Machine-learning estimates for known or invented materials

With ML-DFT-r2SCAN, we obtain for the (11-24) surface of LiZr2PS2 (P63/mmc) a surface energy per unit area of 0.96 J m⁻².

With ML-DFT-r2SCAN, we obtain for CuNiO2 (Pmna) a hole effective mass m_h* of 1.64 m_e.